Surrogate-model predictions

ML-r²SCAN+rVV10 predicts that Ba2PCl(0001) with a GaAs(111)A overlayer has an ideal work of separation of 0.6 J/m².
ML-r²SCAN+rVV10 predicts that Cu2CdGeTe4(103) with a MgPSe3(0001) overlayer has an ideal work of separation of 0.19 J/m².
ML-r²SCAN+rVV10 gives Si(110) with a ZrIr3(100) overlayer (remark: this method failed a lab check: work of separation) an ideal work of separation of 5.87 J/m².
ML-r²SCAN+rVV10 predicts that Ca3WO6(10-1) with a Zr3Te(110) overlayer (remark: this method failed a lab check: work of separation) has an ideal work of separation of 2.53 J/m².
ML-r²SCAN+rVV10 gives P-6m2 MoP(10-11) on I4/mmm WSi2(101) an ideal work of separation of 3.84 J/m².
ML-r²SCAN+rVV10 gives BaPd(010) with a MoGe2(100) overlayer an ideal work of separation of 1.64 J/m².
ML-r²SCAN+rVV10 predicts that SnSe(100) [Pnma] with a PtTe(0001) overlayer (remark: this method failed a lab check: work of separation) has an ideal work of separation of 0.44 J/m².
ML-r²SCAN+rVV10 gives Ti3AlN(111) with a VB(010) overlayer an ideal work of separation of 4.75 J/m².
ML-r²SCAN+rVV10 predicts that InGaO3(0001) with a LiTl(110) overlayer (remark: this method failed a lab check: work of separation) has an ideal work of separation of 1.58 J/m².
ML-r²SCAN+rVV10 gives Nb5B6(010) with a LaZn5(11-21) overlayer an ideal work of separation of 3.33 J/m².
ML-r²SCAN+rVV10 predicts that Bi2O2Se(112) with a Mo2N(001) overlayer (remark: this method failed a lab check: work of separation) has an ideal work of separation of 1.8 J/m².
ML-r²SCAN+rVV10 gives LaCuOS(001) with a Ge3N4(10-10) overlayer an ideal work of separation of 2.12 J/m².